# Neural-network predictions for real and hypothetical materials

BaS3 (P-421m), N on S's site by ML-HSE (remark: further charges may be stable) → transition level above valence band (0/-1) 1.7 eV
Li2Pd3Se4 (Fddd), Pd on Li's site by ML-r²SCAN+rVV10 with HSE06 band edges (remark: further charges may be stable) → transition level above valence band (0/-1) 0.9 eV